Estimates, from a fitted model

# ML-estimated melting point [K]; ML-estimated atomic volume [Å³]
ZnP2O4 is 810 13.27
Sr(PSe₃)₂ (Pa-3, no. 205) is 950 27.1
V23H12F3RbO6Bi4 is 1400 11.39
NaNdGe is 1400 25.9
AgFeI4 is 660 35.2
Al₂Pt₅ is 1800 14.58
Fe₃Bi₂Br₆Cl₉ is 550 29.2
barium chlorobromide (BaBrCl) is 1100 31.3
CsCaI3 is 930 44.7
HoAgCl₄ (P2/c, no. 13) is 790 25.4
NaSm2 is 880 36.7
AgTl₂F₃ is 640 19.14
YbZn3P3 is 1500 18.87
LaIn₂ is 1500 28.3
Fe₃Nd₂NiO₁₃Tb₃ is 1900 11.90
magnesium bromate (Mg(BrO₃)₂) is 600 14.64